Compound  Symmetry  Theory  Remark  Result
monoclinic NbAs₂ (001)/cubic PbTiO₃ (100) stack  -  ML-r2SCAN+rVV10 with HSE06 band edges  this method failed a lab check  barrier height Φ_Bn 0.21 eV
Nb on top of H-terminated diamond (001)  -  ML-r2SCAN with HSE06 band edges  this method failed a lab check  barrier height Φ_Bn 4.52 eV
HfZr3Sc2N2  C2/m  ML-DFT-r2SCAN  -  plasma energy 2.61 eV
trigonal La₂O₂Se (0001) deposited on cubic ZnSe (110)  -  ML-r2SCAN+rVV10  this method failed a lab check  ideal work of separation (W_sep) 0.64 J m-2
trigonal B₆In₅O₁₈Os  P3̄, No. 147  ML-r2SCAN0  without LO-TO splitting  ω_max(Γ) 1365 cm⁻¹
trigonal Sb₂Te  P3̄m1, No. 164  ML-DFT-r2SCAN  -  rigidity modulus 18.0 GPa
melt-quenched amorphous Se₅₆S₂₈Ge₈Ga₈  -  an ML model of a learned potential  -  dens. 3.59 g/cc
tetragonal Ni₉Sn₂Ti  P4/mmm, No. 123  ML-DFT-r2SCAN  -  plasma energy 2.01 eV
Fm-3m Pt(111) on Pnma LaBO3(100), fit 2  -  ML-r2SCAN+rVV10 with HSE06 band edges  this method failed a lab check  barrier height Φ_Bn 3.88 eV
monoclinic Ag₂S₂SnSrTe₂  C2, No. 5  ML-r2SCAN+rVV10  without LO-TO splitting  ω_max(Γ) 333 cm⁻¹
orthorhombic S₂TeZn₃  Cmc2₁, No. 36  ML-DFT-r2SCAN  -  electronic part of the relative permittivity at the r²SCAN level 6.21
a-Ti₇₈Sb₁₄Si₈  -  ML-r2SCAN+rVV10  a learned potential made the glass  energy of formation ΔE_f -0.30 eV per atom